Estimated by a model fitted to DFT

Task: estimate the estimated HSE06 result for P on Ge's site next to interstitial Cr in zinc-blende SiGe in F-43m (an ordered alloy) (remark: shallow levels aren't counted).
Answer: (+/2+) thermodynamic transition level above the valence band edge 0.33 eV

Task: estimate the ML-HSE06 result for an O vacancy complexed with a P atom occupying an O lattice site in low quartz (silicon dioxide) (remark: shallow levels aren't counted).
Answer: (-/0) thermodynamic transition level above the valence band edge 4.49 eV

Task: estimate the ML-estimated HSE06 result for a Ti atom occupying a Hf lattice site complexed with a Se atom occupying an O lattice site in hafnium dioxide (HfO2) in Pca21 (remark: shallow levels aren't counted).
Answer: (2+/4+) thermodynamic transition level above the valence band edge 1.25 eV

Task: estimate the ML-HSE06 result for Cr at an interstitial site complexed with a S atom occupying a N lattice site in aluminum nitride (AlN) (remark: shallow levels aren't counted).
Answer: (+/2+) thermodynamic transition level above the valence band edge 2.99 eV